ML-r2SCAN+rVV10 with HSE06 band edges predicts that P4/mbm Mo3B2(100) on C2/m ZnV2O6(201) (remark: this method failed a lab check) has a p-SBH of 3.03 eV.
ML-r2SCAN predicts that BaSrCaWO$_{6}$ [P321] has an electron polaron coupling constant α of 3.47.